Compound; Space group; Theory; Estimated band gap [eV]
BiYCaSrO6; #118; ML-HSE06; 3.93
Re3Ba5O15F; #185; ML-HSE06; 4.23
Sn5In3Zn5Sb13; #62; ML-HSE06; 0.41
HgMg2Se3; Fdd2; ML-HSE06; 2.15
MnNi3Ge2; P21/m; ML-HSE06; 0.00
Ti3NaCs2F12; #166; ML-HSE06; 2.90
ZrMnSe3; #162; ML-HSE06; 1.07
TaZrBa2Rb4O7N; #1; ML-DD-RSH-CAM with spin-orbit coupling; 5.43
TaGe12As3N3; #6; ML-HSE06; 0.00
Fe3Tl2AcCs6O12; #82; ML-HSE06; 2.59
AlLaCaO4; #11; ML-HSE06; 5.30
ZnP2; #136; ML-HSE06; 1.34
ZnCdHg2S4; #121; ML-HSE06; 1.39
CdCa3Se4; #221; ML-DD-r2SCANH with spin-orbit coupling; 1.11
Cu2AsO4; #141; ML-HSE06; 0.00
BeSiSb2; #122; ML-HSE06 with spin-orbit coupling; 0.81